Task: estimate the ML-r2SCAN+rVV10 result for bilayer Co2WS4 (remark: this method failed a lab check).
Answer: work of adhesion (Wad) 0.344 J m⁻²

Task: estimate the ML-r2SCAN+rVV10 result for the TaOBr2 homobilayer (remark: this method failed a lab check).
Answer: work of adhesion (Wad) 0.234 J m⁻²